To the reader: each result here is what a machine-learned model estimates the named functional would give, not a calculation or measurement. Some random noise has been added.

Applied to P occupying one Se site as a nearest neighbour of one Mn atom adsorbed on the sheet in monolayer MoSe2 (remark: all defects neutral), ML-HSE06 gives the pairwise binding energy as 1.31 eV.
Method: ML-HSE06; property: neutral-state binding energy; structure: the first-neighbour pair formed by Br on the Ge sublattice and a single Sc interstitial in SiGe, ordered as zinc blende (the real alloy is random); value: about 2.6 eV.
Based on ML-r2SCAN+rVV10, the relaxed work of adhesion for Al(111) in contact with HfO2(101) (tetragonal zirconia structure) across an interface containing 4.5 C atoms per square nanometre (remark: this method failed a lab check: a work of adhesion's change between two substrates) is estimated at about 1.7 J/m2.
Modelling the nearest-neighbour pair of the Ag-on-Si substitution and substitutional Sb on the Ge site in SiGe (F-43m) with ML-HSE06, one finds that the neutral complex binding energy is 1.7 eV.
The entry for Pd substituting for Si and one Ru atom in an interstitial position side by side in silicon records the ML-HSE06 complex binding energy (sum of the two neutral formation energies minus that of the neutral pair) as about 2.0 eV.
ML-r2SCAN | a single Bi atom replacing Si at the Si(001) face beneath a layer of GdSi2 (remark: an idealized interface) | segregation energy (dopant energy at the best interface site minus that inside the semiconductor) | -1.5 eV
